A fitted model's guesses for materials that may not exist (not simulated directly)

Compound, Symmetry, Functional, "ε″ (interband, 1.5 eV)"
Sr2YP6Rh9, C2/m, ML-r²SCAN, 23
Ni4Co3Nb2B4N, R3m, ML-r²SCAN, 30
Ba-La-Mn compound BaLa8Mn2, C2/m, ML-r²SCAN, 30
Ca2Y15Al4InIr9Pd3, Cmmm, ML-r²SCAN, 19
Ta-Pd-Zn compound TaPd2Zn2, C2/c, ML-r²SCAN, 29
Hf-Rh-In compound HfRh4In3, I4/mmm, ML-r²SCAN, 20
Fe-Cu-Sr compound FeCu2Sr7, Imm2, ML-r²SCAN, 14
Hf-Pt-Cd compound Hf2Pt9Cd, P4/mmm, ML-r²SCAN, 26
Y3Cr7B2 (yttrium chromium boride), P6_3/mmc, ML-r²SCAN, 26
Hf-Fe-Au-Al compound Hf3FeAu2Al3, P-62m, ML-r²SCAN, 26
Zr-Rh-Al compound ZrRh2Al3, P6/mmm, ML-r²SCAN, 19
Si9IrSn2, Pmma, ML-r²SCAN, 16
YRh6Si4, P-6m2, ML-r²SCAN, 26
YNiSi2, Cmcm, ML-r²SCAN, 16
ZrGeRhZn, I-42m, ML-r²SCAN, 23
Mg-Ni-Pt compound Mg8Ni2Pt, C2/m, ML-r²SCAN, 19